Surrogate-model predictions

surrogate HSE06 run on bixbyite In2O3 (Ia-3), Cu on In's site next to a vacancy of O finished: binding energy (positive if they attract) (between neutral defects) = 4.45 eV